Task: estimate the ML-r2SCAN+rVV10 result for Sr3SnO [Pm-3m].
Answer: absorption cross section per unit volume of a small sphere in water from 700 to 1350 nm 3.92 μm²/μm³

Task: estimate the ML-DFT-r2SCAN result for Ni6GaAl [I4/mmm].
Answer: absorption cross section per unit volume of a small sphere in water from 700 to 1350 nm 4.05 μm²/μm³

Task: estimate the ML-DFT-r2SCAN result for Sr2Ag4ZnGa3 [P-4m2].
Answer: absorption cross section per unit volume of a small sphere in water from 700 to 1350 nm 4.10 μm²/μm³

Task: estimate the ML-DFT-r2SCAN result for Sc2BiAl4Si3 [P-4m2].
Answer: absorption cross section per unit volume of a small sphere in water from 700 to 1350 nm 3.58 μm²/μm³

Task: estimate the ML-DFT-r2SCAN result for SrAg6Sn2 [P4/mmm].
Answer: absorption cross section per unit volume of a small sphere in water from 700 to 1350 nm 5.81 μm²/μm³

Q: What does ML-DFT-r2SCAN give for In2Ti3 [I4/mmm]?
A: The absorption cross section per unit volume of a small sphere in water from 700 to 1350 nm is 4.05 μm²/μm³.

Task: estimate the ML-DFT-r2SCAN result for BaPd5Sc7 [Imm2].
Answer: absorption cross section per unit volume of a small sphere in water from 700 to 1350 nm 6.21 μm²/μm³

Q: What does ML-DFT-r2SCAN give for Mo2MgLa [Cmcm]?
A: The absorption cross section per unit volume of a small sphere in water from 700 to 1350 nm is 4.21 μm²/μm³.

Q: What does ML-DFT-r2SCAN give for Ca2Rh3CuAl4 [P-4m2]?
A: The absorption cross section per unit volume of a small sphere in water from 700 to 1350 nm is 4.03 μm²/μm³.

Q: What does ML-DFT-r2SCAN give for Dy2InSn2 [P4/mbm]?
A: The absorption cross section per unit volume of a small sphere in water from 700 to 1350 nm is 4.65 μm²/μm³.

Q: What does ML-DFT-r2SCAN give for Nb6SrIn [Cmmm]?
A: The absorption cross section per unit volume of a small sphere in water from 700 to 1350 nm is 4.11 μm²/μm³.

Task: estimate the ML-DFT-r2SCAN result for Ba21ErAl2Rh7 [Pm-3m].
Answer: absorption cross section per unit volume of a small sphere in water from 700 to 1350 nm 8.32 μm²/μm³

Q: What does ML-r2SCAN+rVV10 give for Ca2Au2BiAs [P-6m2]?
A: The absorption cross section per unit volume of a small sphere in water from 700 to 1350 nm is 2.60 μm²/μm³.

Task: estimate the ML-DFT-r2SCAN result for Zr2CrN [P6_3/mmc].
Answer: absorption cross section per unit volume of a small sphere in water from 700 to 1350 nm 4.52 μm²/μm³

Q: What does ML-DFT-r2SCAN give for TiAl6GeAu8 [P-1]?
A: The absorption cross section per unit volume of a small sphere in water from 700 to 1350 nm is 3.42 μm²/μm³.

Task: estimate the ML-DFT-r2SCAN result for La2Sc3Mn2Ni15 [P-62m].
Answer: absorption cross section per unit volume of a small sphere in water from 700 to 1350 nm 4.15 μm²/μm³

Q: What does ML-DFT-r2SCAN give for Hf2Pd4Pt9 [P6_3/mcm]?
A: The absorption cross section per unit volume of a small sphere in water from 700 to 1350 nm is 3.80 μm²/μm³.

Task: estimate the ML-DFT-r2SCAN result for Zr3Nb15IrRu5 [Amm2].
Answer: absorption cross section per unit volume of a small sphere in water from 700 to 1350 nm 3.09 μm²/μm³

Task: estimate the ML-DFT-r2SCAN result for Pb3Ta2N5F2 [I4/mmm].
Answer: absorption cross section per unit volume of a small sphere in water from 700 to 1350 nm 6.45 μm²/μm³

Task: estimate the ML-DFT-r2SCAN result for Mg3Ni3Ir8Pd6Rh4 [R3m].
Answer: absorption cross section per unit volume of a small sphere in water from 700 to 1350 nm 2.43 μm²/μm³

Task: estimate the ML-DFT-r2SCAN result for Nb2CuAl [P4/mmm].
Answer: absorption cross section per unit volume of a small sphere in water from 700 to 1350 nm 5.02 μm²/μm³

Task: estimate the ML-r2SCAN+rVV10 result for Sc6Te2Se [P-4m2].
Answer: absorption cross section per unit volume of a small sphere in water from 700 to 1350 nm 6.66 μm²/μm³

Q: What does ML-DFT-r2SCAN give for Ti4Ru5Al [P4/mmm]?
A: The absorption cross section per unit volume of a small sphere in water from 700 to 1350 nm is 2.96 μm²/μm³.

Q: What does ML-DFT-r2SCAN give for MgCu2Al4 [Pnma]?
A: The absorption cross section per unit volume of a small sphere in water from 700 to 1350 nm is 3.01 μm²/μm³.

Q: What does ML-DFT-r2SCAN give for Ba5AgPd2 [Im-3m]?
A: The absorption cross section per unit volume of a small sphere in water from 700 to 1350 nm is 9.3 μm²/μm³.

Task: estimate the ML-DFT-r2SCAN result for SrCuZn [P2_1/c].
Answer: absorption cross section per unit volume of a small sphere in water from 700 to 1350 nm 4.98 μm²/μm³

Task: estimate the ML-DFT-r2SCAN result for RhSe [P6_3/mmc].
Answer: absorption cross section per unit volume of a small sphere in water from 700 to 1350 nm 5.24 μm²/μm³

Q: What does ML-DFT-r2SCAN give for Bi3Ta2N5F2 [I4/mmm]?
A: The absorption cross section per unit volume of a small sphere in water from 700 to 1350 nm is 13.6 μm²/μm³.

Task: estimate the ML-DFT-r2SCAN result for Sr2Zn2In3 [Cmcm].
Answer: absorption cross section per unit volume of a small sphere in water from 700 to 1350 nm 5.95 μm²/μm³

Q: What does ML-DFT-r2SCAN give for ZrPd2Si [P6_3/mmc]?
A: The absorption cross section per unit volume of a small sphere in water from 700 to 1350 nm is 6.65 μm²/μm³.

Q: What does ML-DFT-r2SCAN give for Zr2TiIn3Te6 [Fm-3m]?
A: The absorption cross section per unit volume of a small sphere in water from 700 to 1350 nm is 5.84 μm²/μm³.

Task: estimate the ML-DFT-r2SCAN result for In3CaAg2 [Pmc2_1].
Answer: absorption cross section per unit volume of a small sphere in water from 700 to 1350 nm 2.88 μm²/μm³